Estimated by a model fitted to DFT

formula & theory & remark & work of separation [J/m²] \\
\hline
TiW(111) [bcc (111)]/NiSb2(010) & ML-estimated r²SCAN+rVV10 & - & 3.5 \\
Pt(111)/CoSi(110) & ML-estimated r²SCAN+rVV10 & - & 4.18 \\
Fe3Si(110)/Na2Se(111) & ML-estimated r²SCAN+rVV10 & this method failed a lab check: work of separation & 0.6 \\
HoMg(110)/TiSi(001) & ML-estimated r²SCAN+rVV10 & - & 2.45 \\